Machine-learning estimates, not calculations

{"compound": "θ-Al2O3", "space_group": "C2/m", "system": "Mo on Al's site next to Sc on Al's site", "method": "ML-estimated HSE", "Eb for Mo_Al³⁺ + Sc_Al⁰ ⇌ (Mo_Al–Sc_Al)³⁺ (positive if bound) [eV]": 0.01}
{"compound": "ZnO", "system": "pair made of a Hf atom occupying a Zn lattice site and an Ag atom occupying a Zn lattice site", "method": "ML-predicted HSE", "Eb for neutral pair from neutral constituents (positive if bound) [eV]": 2.45}
{"compound": "AlN", "system": "pair made of an Y atom occupying an Al lattice site and an As atom occupying a N lattice site", "method": "estimated HSE", "Eb for As_N³⁺ + Y_Al⁰ ⇌ (As_N–Y_Al)³⁺ (positive if bound) [eV]": 0.81}
{"compound": "α-quartz SiO2", "space_group": "P3221", "system": "Fe on Si's site next to Ge on Si's site", "method": "surrogate HSE", "Eb for neutral pair from neutral constituents (positive if bound) [eV]": 0.06}
{"compound": "beta-Ga2O3", "space_group": "C2/m", "system": "Ti on Ga's site next to interstitial H", "method": "surrogate HSE", "Eb for Ti_Ga⁺ + H_i⁺ ⇌ (Ti_Ga–H_i)²⁺ (positive if bound) [eV]": -0.39}
{"compound": "tungstenite (WS2)", "space_group": "P63/mmc", "system": "pair made of a Fe atom occupying a W lattice site and an Ag atom occupying a W lattice site", "method": "surrogate HSE", "Eb for Ag_W²⁻ + Fe_W⁰ ⇌ (Ag_W–Fe_W)²⁻ (positive if bound) [eV]": 0.23}
{"compound": "C", "space_group": "Fd-3m", "system": "pair made of a substitutional P dopant and a substitutional Co dopant", "method": "estimated HSE", "Eb for Co_C⁻ + P_C⁺ ⇌ (Co_C–P_C)⁰ (positive if bound) [eV]": 0.78}
{"compound": "Cu2O", "space_group": "Pn-3m", "system": "pair made of a C atom occupying an O lattice site and an Ag atom occupying a Cu lattice site", "method": "ML-estimated HSE", "Eb for Ag_Cu⁰ + C_O⁰ ⇌ (Ag_Cu–C_O)⁰ (positive if bound) [eV]": 0.45}
{"compound": "ZnTe", "system": "pair made of a H interstitial and a Si atom occupying a Zn lattice site", "method": "ML-estimated HSE", "Eb for neutral pair from neutral constituents (positive if bound) [eV]": 1.99}
{"compound": "diamond cubic Si", "space_group": "Fd-3m", "system": "Te on Si's site next to interstitial Fe", "method": "ML-predicted HSE", "Eb for neutral pair from neutral constituents (positive if bound) [eV]": 0.43}
{"compound": "bixbyite In2O3", "system": "pair made of a Mo atom occupying an In lattice site and a Mo atom occupying an In lattice site", "method": "ML-estimated HSE", "Eb for Mo_In²⁺ + Mo_In³⁺ ⇌ (Mo_In–Mo_In)⁵⁺ (positive if bound) [eV]": -1.89}
{"compound": "MgO", "system": "pair made of a P atom occupying a Mg lattice site and a C atom occupying an O lattice site", "method": "ML-HSE", "Eb for C_O⁰ + P_Mg²⁺ ⇌ (C_O–P_Mg)²⁺ (positive if bound) [eV]": 3.57}
{"compound": "m-HfO2", "system": "pair made of a H interstitial and a Cu interstitial", "method": "surrogate HSE", "Eb for Fermi energy at the conduction band edge (positive if bound) [eV]": 0.15}
{"compound": "quartz-type GeO2", "system": "pair made of the Ge vacancy and an In atom occupying a Ge lattice site", "method": "ML-HSE", "Eb for In_Ge⁰ + V_Ge⁰ ⇌ (In_Ge–V_Ge)⁰ (positive if bound) [eV]": 1.99}
{"compound": "CuAu-type InGaAs2", "system": "pair made of a Zn atom occupying an In lattice site and a B atom occupying an In lattice site, ordered alloy", "method": "estimated HSE", "Eb for neutral pair from neutral constituents (positive if bound) [eV]": -0.07}
{"compound": "GaN", "system": "pair made of a Nb atom occupying a Ga lattice site and a Hf atom occupying a Ga lattice site", "method": "ML-estimated HSE", "Eb for Fermi energy at the valence band edge (positive if bound) [eV]": -0.79}
{"compound": "monoclinic ZrO2", "space_group": "P21/c", "system": "pair made of a Si atom occupying a Zr lattice site and an In atom occupying a Zr lattice site", "method": "surrogate HSE", "Eb for In_Zr⁻ + Si_Zr⁻ ⇌ (In_Zr–Si_Zr)²⁻ (positive if bound) [eV]": 0.12}
{"compound": "InGaZnO4", "space_group": "P2/m", "system": "pair made of the O vacancy and an Y atom occupying a Ga lattice site, ordered alloy", "method": "ML-HSE", "Eb for neutral pair from neutral constituents (positive if bound) [eV]": 0.07}
{"compound": "CaF2", "space_group": "Fm-3m", "system": "Mg on Ca's site next to interstitial H", "method": "ML-predicted HSE", "Eb for neutral pair from neutral constituents (positive if bound) [eV]": 0.19}
{"compound": "beta-Si3N4", "space_group": "P63/m", "system": "pair made of a C atom occupying a Si lattice site and a C atom occupying a N lattice site", "method": "surrogate HSE", "Eb for Fermi energy at the conduction band edge (positive if bound) [eV]": -0.73}
{"compound": "α-SnO", "space_group": "P4/nmm", "system": "pair made of a Fe atom occupying a Sn lattice site and an Al atom occupying a Sn lattice site", "method": "ML-HSE", "Eb for Al_Sn⁻ + Fe_Sn⁺ ⇌ (Al_Sn–Fe_Sn)⁰ (positive if bound) [eV]": 0.31}
{"compound": "4H-SiC", "space_group": "P63mc", "system": "pair made of a Ge atom occupying a Si lattice site and an Ag atom occupying a C lattice site", "method": "surrogate HSE", "Eb for neutral pair from neutral constituents (positive if bound) [eV]": 0.2}
{"compound": "zinc-blende GaAs", "space_group": "F-43m", "system": "Te on As's site next to interstitial F", "method": "ML-predicted HSE", "Eb for Fermi energy at mid-gap (positive if bound) [eV]": 0.44}
{"compound": "hexagonal BN", "system": "pair made of a Cu interstitial and a S atom occupying a N lattice site", "method": "ML-HSE", "Eb for S_N⁺ + Cu_i⁺ ⇌ (S_N–Cu_i)²⁺ (positive if bound) [eV]": -1.02}